{"formula": "In0.1875Ga0.8125As0.375Sb0.625/In0.625Ga0.375As on GaSb(001)", "xc": "ML-HSE06 + spin-orbit coupling", "remark": "this method failed a lab check", "electron barrier from the first layer into the second [eV]": -0.4}
{"formula": "In0.375Ga0.625As/Hg0.125Zn0.125Mg0.75S on GaAs0.5Sb0.5(001)", "xc": "ML-HSE06 + spin-orbit coupling", "remark": "this method failed a lab check", "electron barrier from the first layer into the second [eV]": 0.6}
{"formula": "Si₀.₇₈₁₂₅Ge₀.₂₁₈₇₅/Si grown on Ge(001)", "xc": "ML-HSE06 + spin-orbit coupling", "remark": "this method failed a lab check", "electron barrier from the first layer into the second [eV]": -0.2}
{"formula": "Zn₀.₂₅Cd₀.₇₅Se/Zn₀.₀₆₂₅Cd₀.₉₃₇₅Se grown on InP(001)", "xc": "ML-HSE06 + spin-orbit coupling", "remark": "this method failed a lab check", "electron barrier from the first layer into the second [eV]": -0.1}
{"formula": "AlAs₀.₃₇₅Sb₀.₆₂₅/GaAs₀.₁₂₅Sb₀.₈₇₅ grown on AlP(001)", "xc": "ML-HSE06 + spin-orbit coupling", "remark": "this method failed a lab check", "electron barrier from the first layer into the second [eV]": 0.3}
{"formula": "In₀.₀₆₂₅Al₀.₆₂₅Ga₀.₃₁₂₅As/InAs₀.₀₆₂₅P₀.₉₃₇₅ grown on GaAs(001)", "xc": "ML-HSE06 + spin-orbit coupling", "remark": "this method failed a lab check", "electron barrier from the first layer into the second [eV]": -0.5}
{"formula": "CdS₀.₃₁₂₅Se₀.₆₈₇₅/Hg₀.₃₁₂₅Mg₀.₆₈₇₅Se grown on InP(001)", "xc": "ML-HSE06 + spin-orbit coupling", "remark": "this method failed a lab check", "electron barrier from the first layer into the second [eV]": 0.3}
{"formula": "In₀.₄₃₇₅Ga₀.₅₆₂₅P/GaAs₀.₇₅P₀.₂₅ grown on InP(001)", "xc": "ML-HSE06 + spin-orbit coupling", "remark": "this method failed a lab check", "electron barrier from the first layer into the second [eV]": -0.2}
{"formula": "In₀.₆₂₅Ga₀.₃₇₅P/ZnSe grown on InP(110)", "xc": "ML-HSE06 + spin-orbit coupling", "remark": "this method failed a lab check", "electron barrier from the first layer into the second [eV]": 0.1}
{"formula": "ZnS0.3125Te0.6875/Zn0.125Mg0.875S0.875Se0.125 on GaAs(001)", "xc": "ML-HSE06 + spin-orbit coupling", "remark": "this method failed a lab check", "electron barrier from the first layer into the second [eV]": 0.1}
{"formula": "MgSe/In₀.₅Al₀.₀₆₂₅Ga₀.₄₃₇₅As₀.₁₈₇₅P₀.₈₁₂₅ grown on GaSb(110)", "xc": "ML-HSE06 + spin-orbit coupling", "remark": "this method failed a lab check", "electron barrier from the first layer into the second [eV]": -0.9}
{"formula": "In₀.₂₅Ga₀.₇₅As/Cd₀.₃₇₅Mg₀.₆₂₅S₀.₄₃₇₅Se₀.₅₆₂₅ grown on GaAs₀.₁₂₅Sb₀.₈₇₅(001)", "xc": "ML-HSE06 + spin-orbit coupling", "remark": "this method failed a lab check", "electron barrier from the first layer into the second [eV]": 0.7}
{"formula": "In0.8125Al0.1875As0.5P0.5/Hg0.125Mg0.875Se on InAs0.4375P0.5625(110)", "xc": "ML-HSE06 + spin-orbit coupling", "remark": "this method failed a lab check", "electron barrier from the first layer into the second [eV]": 0.4}
{"formula": "Zn0.1875Cd0.8125Se/Hg0.4375Cd0.5Mg0.0625Se on InP(001)", "xc": "ML-HSE06 + spin-orbit coupling", "remark": "this method failed a lab check", "electron barrier from the first layer into the second [eV]": -0.6}
{"formula": "Si₀.₆₈₇₅Ge₀.₁₈₇₅Sn₀.₁₂₅/In₀.₁₈₇₅Ga₀.₈₁₂₅As₀.₆₈₇₅Sb₀.₃₁₂₅ grown on Si₀.₃₁₂₅Ge₀.₆₈₇₅(001)", "xc": "ML-HSE06 + spin-orbit coupling", "remark": "this method failed a lab check", "electron barrier from the first layer into the second [eV]": 0.1}
{"formula": "AlSb/In₀.₆₈₇₅Al₀.₃₁₂₅As₀.₅₆₂₅Sb₀.₄₃₇₅ grown on InAs(001)", "xc": "ML-HSE06 + spin-orbit coupling", "remark": "this method failed a lab check", "electron barrier from the first layer into the second [eV]": -0.8}